Estimated by a model fitted to DFT

| formula | method | remark | work of separation [J m⁻²] |
|---|---|---|---|
| Fm-3m Au(111)/I4/mcm Ta5Si3(101) | surrogate r2SCAN+rVV10 | - | 3.4 |
| Fm-3m Cu(100)/P-3m1 CaI2(0001) | surrogate r2SCAN+rVV10 | this method failed a lab check: work of separation | 0.3 |
| Ti(0001) on LaOBr(001) (matlockite structure) | surrogate r2SCAN+rVV10 | this method failed a lab check: a work of adhesion's change between two substrates | 0.8 |
| I4/mcm Hf2Si(101)/P2_12_12 Pd7Se4(010) | surrogate r2SCAN+rVV10 | - | 3.9 |
| Cmce Ga(001)/Pm-3m Ba3SnO(111) | surrogate r2SCAN+rVV10 | - | 1.7 |
| P6_3/mmc Be(0001)/F-43m BeTe(111)A | surrogate r2SCAN+rVV10 | this method failed a lab check: work of separation | 0.9 |
| Aem2 Bi2TeO5(100)/I4/mmm SnF4(001) | surrogate r2SCAN+rVV10 | - | 0.3 |
| P-3m1 TiTe2(0001)/I-42d CdSiAs2(110) | surrogate r2SCAN+rVV10 | this method failed a lab check: work of separation | 0.2 |
| Fddd TiGe2(111)/P6/mmm AlB2(0001) | surrogate r2SCAN+rVV10 | - | 1.9 |
| P-62m Pd2Ge(10-10)/Im-3m Na(110) | surrogate r2SCAN+rVV10 | - | 1.7 |
| P4/mbm Hf3Ge2(100) on P42/mnm RuIn3(001) | surrogate r2SCAN+rVV10 | this method failed a lab check: work of separation | 2.8 |
| I23 Bi12SiO20(110) on Fm-3m Rb2Se(110) | surrogate r2SCAN+rVV10 | - | 0.8 |